Estimated by a model fitted to DFT

{"compound": "R-3c GaF3(01-12) on Pnma Ca2Sn(100)", "method": "ML-predicted r2SCAN+rVV10", "interface separation energy [J m⁻²]": 1.3}
{"compound": "film of LaB6(111) (Pm-3m) on MoP(0001) (P-6m2)", "method": "ML-predicted r2SCAN+rVV10", "interface separation energy [J m⁻²]": 3.8}
{"compound": "film of ZrRu(111) (Pm-3m) on YSi2(11-20) (P6/mmm)", "method": "ML-predicted r2SCAN+rVV10", "interface separation energy [J m⁻²]": 3.9}
{"compound": "Fddd Ag2SeO4(001) on Pnma LaYO3(110)", "method": "ML-predicted r2SCAN+rVV10", "interface separation energy [J m⁻²]": 1.3}
{"compound": "Ia-3 In2O3(100) on I4/mmm Ba2HfS4(001)", "method": "ML-predicted r2SCAN+rVV10", "interface separation energy [J m⁻²]": 1.2}
{"compound": "film of Pd7Se2(001) (P2_1/c) on LaCd(100) (Pm-3m)", "method": "ML-predicted r2SCAN+rVV10", "interface separation energy [J m⁻²]": 4.4}
{"compound": "R-3m Ba3V2O8(01-12) on P-43m Cu3NbSe4(110)", "method": "ML-predicted r2SCAN+rVV10", "interface separation energy [J m⁻²]": 0.9}
{"compound": "Pd(111) on scheelite-type LiYF4(112)", "method": "ML-predicted r2SCAN+rVV10", "remark": "this method failed a lab check: a work of adhesion's change between two substrates", "work of interfacial separation per unit area [J m⁻²]": 0.6}